## HfTiSe₄ homobilayer
ML-r²SCAN+rVV10 results
remark: this method failed a lab check
work of separation: 0.31 J/m²

## GaAgSeS(010) slab (space group Cc, no. 9), from the bulk band edges
ML-r2SCAN results
ionization energy: 5.8 eV

## melt-quenched amorphous Si-B-Al-O-N (cation ratio Si:B:Al = 76:14:10, N/(N+O) = 0.23)
ML-r²SCAN with HSE06's shift results
remark: a learned potential made the glass; this method failed a lab check
predicted Tauc gap: 5.8 eV

## SbAsS₃ (space group Cmc2₁, no. 36), substitutional Br on the S site (Br_S), in the growth that favours it most
ML-r²SCAN with HSE06 band edges results
remark: further charges may be stable
formation energy with Fermi level in mid gap: 0.8 eV

## CdAl₅Dy₃Po₃ (space group C2/m, no. 12)
ML-PBEsol results
bulk modulus: 54 GPa

## InGaAs₂ with an a-La₀.₈Ga₀.₂O₁.₅ overlayer
ML-r²SCAN with hybrid band edges results
remark: a learned potential made the glass; this method failed a lab check
electron barrier: 2.7 eV

## VCa₂N₃ (space group Cmc2₁, no. 36), vacancy on the N sublattice (v_N), in the growth that favours it most
ML-r²SCAN with HSE06 band edges results
remark: further charges may be stable
formation energy with Fermi level in mid gap: 0.3 eV

## GaN(0001)–W interface
ML-r2SCAN results
interface energy: 2.0 J/m²